{"formula": "N2Ni5Zn", "sg": "Pmmm", "xc": "ML-r2SCAN meta-GGA", "formation energy [eV/atom]": -0.02}
{"formula": "AsBr3Eu2Sr", "sg": "P4mm", "xc": "ML-r²SCAN+rVV10", "formation energy [eV/atom]": -2.07}
{"formula": "MgPt4Te8", "sg": "R-3m", "xc": "ML-r²SCAN+rVV10", "formation energy [eV/atom]": -0.43}
{"formula": "AuPd4S", "sg": "C2/c", "xc": "ML-r2SCAN meta-GGA", "formation energy [eV/atom]": -0.14}